Output of a DFT surrogate for known or invented materials

When V4Ni6Mo5O30 (space group R-3, #148) is calculated with ML-r²SCAN, the predicted band gap Eg is 0.8 eV.